| Crystal | Symmetry | System | Theory | Remark | Formation energy with Fermi level at valence band top (charge -1) [eV] |
|---|---|---|---|---|---|
| Al2InP3 | Cc, monoclinic | In-site Sn, growth conditions giving the lowest defect formation energy | ML-r2SCAN with HSE06 band edges | further charges may be stable | 3.46 |
| Cu3KTe2 | C2/m, monoclinic | Te-site As, growth conditions giving the lowest defect formation energy | ML-r2SCAN with HSE06 band edges | further charges may be stable | 0.78 |
| Cd4Na2S3 | P4_2nm, tetragonal | Na-site vacancy, growth conditions giving the lowest defect formation energy | ML-r2SCAN with HSE06 band edges | further charges may be stable | 0.99 |
| La2O7Zr2 | C2/m, monoclinic | O-site C, growth conditions giving the lowest defect formation energy | ML-r2SCAN with HSE06 band edges | further charges may be stable | 7.04 |
| AlAs | F-43m | Ge on As's site, in the growth that favours it most | ML-r2SCAN with HSE06 band edges | further charges may be stable | 1.66 |
| BBa3O3P | P6_3/mmc, hexagonal | P-site Si, growth conditions giving the lowest defect formation energy | ML-r2SCAN with HSE06 band edges | further charges may be stable | 3.27 |
| La4Si2O7Se3 | I41/amd | interstitial H, in the growth that favours it most | ML-r2SCAN with HSE06 band edges | further charges may be stable | 3.73 |
| BeCd2STe2 | Cmc2_1, orthorhombic | S-site As, growth conditions giving the lowest defect formation energy | ML-r2SCAN+rVV10 with HSE06 band edges | further charges may be stable | 1.30 |
| CdGaSbSe | R3m, rhombohedral | H in an interstitial position, growth conditions giving the lowest defect formation energy | ML-r2SCAN+rVV10 with HSE06 band edges | further charges may be stable | 2.73 |
| AsGeSe | C2/m, monoclinic | Se-site Ni, growth conditions giving the lowest defect formation energy | ML-r2SCAN+rVV10 with HSE06 band edges | further charges may be stable | 2.08 |
| MoSeS | P-6m2 | Mo vacancy, in the growth that favours it most | ML-r2SCAN+rVV10 with HSE06 band edges | further charges may be stable | 4.41 |
| ordered Hf0.75Zr0.25O2 | P1, triclinic | O interstitial, growth conditions giving the lowest defect formation energy | ML-r2SCAN with HSE06 band edges | further charges may be stable | 5.18 |